Rough figures, taken from calculations and perturbed at random

At the approximate HSE06 hybrid DFT level, Sn migration by the interstitial mechanism in GeO2 [P3121] (α-quartz, charge +4) (remark: r2SCAN's barrier changed by -0.35 eV from the smaller supercell to the larger, so it may not be converged in the cell's size) shows a migration energy (Em) parallel to [0 0 1] of 0.69 eV.
According to approximate r2SCAN meta-GGA, H hopping between interstitial positions in BN [F4̄3m, cubic] (zinc-blende, -1 charge state) has an Em (3D) of 1.18 eV.